Properties predicted by machine learning for real and hypothetical materials (not calculations)

formula & space group & case & functional & remark & result \\
\hline
monoclinic Li₄PdS₆Ti & C2, monoclinic & - & ML-HSE06 hybrid DFT & - & estimated electronic band gap 1.45 eV \\
orthorhombic Ba₂EuLi₃O₇ & Pmmm, orthorhombic & - & ML-r2SCAN meta-GGA & - & E_f -2.29 eV per atom \\
rhombohedral Ca₆Se₄Sn₃Te₈ & R3, rhombohedral & - & ML-r²SCAN+rVV10 & - & B_0 29.8 GPa \\
1T-TaSe₂–1L-MoSe₂ interface & - & - & ML-r²SCAN+rVV10 & - & work per unit area to rigidly separate the interface 0.30 J/m^2 \\
tetragonal CeIr₆Si₂ & P4/mmm, tetragonal & - & ML-r2SCAN meta-GGA & - & shear modulus of elasticity 121 GPa \\
Nb₃In/InGaP₂(110) Schottky contact & - & - & ML-r²SCAN with HSE06 band edges & this method failed a lab check & φ_Bn 0.80 eV \\
orthorhombic SeSn₃Te₂(111) slab & Pnma, orthorhombic & - & ML-RPBE & - & hydrogen adsorption energy calculated with the RPBE functional 0.88 eV \\
R-3m Bi2Se3(0001) on F-43m CdTe(110) & - & - & ML-r²SCAN+rVV10 with HSE06 band edges & - & E_v(Bi₂Se₃) - E_v(CdTe) -0.42 eV \\
rhombohedral Bi₂Se₄Sr(011̄5) slab & R3̄m, rhombohedral & - & ML-r²SCAN+rVV10 & - & E_vac − E_VBM 5.06 eV \\
tetragonal BaCa₂Sr₂ & P4/mbm, tetragonal & - & ML-r2SCAN meta-GGA & - & shear modulus of elasticity 6.9 GPa \\
Ti₃Al(101̄0) [P6₃/mmc] on top of AlInP₂(100) [P4̄m2] [zincblende (110)] & - & - & ML-r²SCAN+rVV10 with HSE06 band edges & this method failed a lab check & φ_Bn 0.90 eV \\
Mg2SnGeP4 & I-4 & O on P's site & ML-r²SCAN with HSE06 band edges & further charges may be stable & charge-state transition level (1+/0) referenced to the VBM 0.76 eV \\
monoclinic F₅Mg₆O₇ & C2, monoclinic & - & ML-r²SCAN+U & - & m_e* 8.8 m0 \\
monoclinic O₃SeSr & Pc, monoclinic & - & ML-r2SCAN meta-GGA & - & hole mass 4.0 m0 \\
a-(SiO₂)₀.₄₄(TiO₂)₀.₂₉(MgO)₀.₂₇ & - & - & ML-r2SCAN meta-GGA & a learned potential made the glass & ΔE_f -2.97 eV per atom \\
orthorhombic As₅In₃Rb₆ & Cmce, orthorhombic & - & ML-HSE06 hybrid DFT & - & estimated electronic band gap 1.24 eV \\
triclinic O₄₅Sc₂Sn₁₀Sr₁₅V₃ & P1, triclinic & - & ML-r²SCAN+U & - & hole mass 11.1 m0 \\
Ba2V2O7 & Cmc21 & Ba migration by the vacancy mechanism, charge: 2, path: the easiest & ML-r²SCAN on a learned potential's paths & - & activation barrier for hopping 1.43 eV \\
orthorhombic Sn₂Zr & Cmcm, orthorhombic & Sn vacancy diffusion, path: the easiest & ML-r²SCAN on a learned potential's paths & - & activation barrier for hopping 0.34 eV \\
monoclinic FeMnO₄Y & P2/m, monoclinic & - & ML-r2SCAN meta-GGA & - & shear modulus of elasticity 58 GPa \\
interface of LaGa₀.₂₅Y₀.₇₅O₃ with KTa₀.₂₅Nb₀.₇₅O₃ on YLuO₃(001) & - & - & an ML model of a dielectric-dependent hybrid + spin-orbit coupling & this method failed a lab check & E_v(LaGa₀.₂₅Y₀.₇₅O₃) - E_v(KTa₀.₂₅Nb₀.₇₅O₃) -0.23 eV \\
amorphous SiO₂/HfO₂ gate stack with 50% In–50% Nb oxide dipole layer & - & - & ML-r2SCAN meta-GGA & a learned potential made the glass; this method failed a lab check; the HfO2 is largely crystalline & ΔV_th -0.139 V \\
HfZrTa4Pd18 & P1 & - & ML-r2SCAN meta-GGA & - & estimated electronic band gap 0.00 eV \\
monoclinic CsO₁₂Pb₅Sc & C2/m, monoclinic & - & ML-HSE06 hybrid DFT & - & estimated electronic band gap 2.11 eV \\